# A fitted model's guesses (not simulated directly)

ML-DFT-r2SCAN run on Al₈GeAs₂O₁₉ (P-1) finished: formation energy = -2.68 eV atom⁻¹
ML-DFT-r2SCAN run on Ta₂ZnPtBa (P4/nmm), neutral point defect V(Ba), at the Ba-rich extreme finished: formation enthalpy = 2.54 eV